ML estimates (not first-principles results):

| crystal | space group | case | theory | remark | result |
|---|---|---|---|---|---|
| (103) TbTiSb surface | I4/mmm, tetragonal | - | ML-r2SCAN+rVV10 | - | E$_{vac}$ − E$_F$ 3.66 eV |
| Pt | Fm-3m | dilute Co solute | ML-DFT-r2SCAN | - | E$_{sol}$ relative to the pure solute element -0.65 eV |
| Be$_4$ZnGe$_5$N$_{10}$ | P2/c, monoclinic | nitrogen vacancy (V$_{N}$) | ML-r2SCAN with HSE06 band edges | further charges may be stable | trap level E$_t$ − E$_v$ (+/0) 2.81 eV |
| Ba12SrCa6 | R-3 | - | ML-DFT-r2SCAN | - | E$_{form}$ 0.02 eV atom⁻¹ |
| Y3AuO | Cmcm | - | ML-DFT-r2SCAN | - | modulus of rigidity (G) 42.1 GPa |
| Pmn21 Cu3AsS4(110) on I4/mcm Cr5B3(112) | - | - | ML-r2SCAN+rVV10 | this method failed a lab check | interfacial work of separation 3.56 J m-2 |
| BaZrV$_2$O$_8$ | P-3m1, trigonal | - | ML-DFT-r2SCAN | without LO-TO splitting | highest phonon wavenumber at q = 0 (without LO–TO splitting) 985 1/cm |
| (101) CuGa$_2$ surface | P4/mmm, tetragonal | - | ML-RPBE | - | DFT-RPBE CH$_3$ adsorption energy 0.92 eV |
| Ac$_5$LiS$_4$ | P4/mmm, tetragonal | - | ML-r2SCAN+rVV10 | - | E$_{form}$ -1.85 eV atom⁻¹ |
| BaNb2N4 | Cc | neutral Ba vacancy, Ba-rich | ML-DFT-r2SCAN | - | defect formation enthalpy ΔH$_f$ 7.05 eV |
| thallium(10-10)–ML bismuth oxychloride interface | - | - | ML-r2SCAN+rVV10 with HSE06 band edges | this method failed a lab check | n-SBH -0.38 eV |
| AgZn$_3$InSe$_5$ | P1, triclinic | silver vacancy (V$_{Ag}$) | ML-r2SCAN with HSE06 band edges | further charges may be stable | trap level E$_t$ − E$_v$ (0/-) 0.06 eV |